- Rb8Sb2Se (Immm), (1 2 3)-oriented surface: ML-r2SCAN+rVV10 ionization potential (IP) 1.91 eV